Estimates, from a fitted model

# ML-estimated stiffness coefficient C11 [GPa]; ML-estimated thermal conductivity [W/(m K)]; ML-estimated Young's modulus [GPa]; ML-estimated highest optical phonon frequency [cm⁻¹]; ML-estimated volume per atom [Å³]
intermetallic Ta0.84W0.16, 303 43 220 181 17.71
intermetallic Sn4Sr2Ti3, 97 2.0 80 245 25.2
intermetallic Cd0.99Tl0.01, 103 80 58 107 21.7
S3Si, 31.0 4.0 22.5 653 23.9
Na19Mn3Cl25, 41.6 1.6 30.0 222 23.6
V2SnS7, 69 1.9 46.3 458 20.6
intermetallic LaIr, 123 22 72 160 23.4
intermetallic TiRe2Sn2, 240 5.7 191 282 18.28